Surrogate-model predictions

When the hexagonal C (0001)/trigonal Pr2O2Se (0001) interface is calculated with ML-r2SCAN+rVV10 (remark: this method failed a lab check: work of separation), the work of separation is 0.35 J/m². We ran ML-r2SCAN+rVV10 on the cubic GaAs (110)/monoclinic GdNbO4 (010) interface and found that its work of separation is 0.34 J/m². When Pm-3m LaPb3(100) on Cmcm CaAg(111) is calculated with ML-r2SCAN+rVV10, the work of separation is 1.28 J/m². When the A15 W (110)/α-Ta (110) interface is calculated with ML-r2SCAN+rVV10, the work of separation is 5.16 J/m².